Neural-network predictions for materials that may not exist (not calculations):

* Sc4Rh2Zn (space group R-3m): ML-r²SCAN crystallographic density Dx 5.75 g/cm3